Ca4TbNd3O10    ML-estimated refractive index n    1.92